Machine-learning estimates, not calculations

## monoclinic HfO2 (space group P21/c), I on O's site next to interstitial K
ML-predicted hybrid DFT (HSE06) results
remark: shallow levels aren't counted
E(0/+2) - E_VBM: 4.8 eV